Machine-learning estimates for real and hypothetical materials:

ML-DFT-r2SCAN gives Lu3Rh2Al3O12 in Ia-3d an αe of 27.8 Å³ per formula unit. ML-DFT-HSE06 gives sodium zinc fluoride (NaZnF3) in Pm-3m an αe of 4.19 Å³ per formula unit.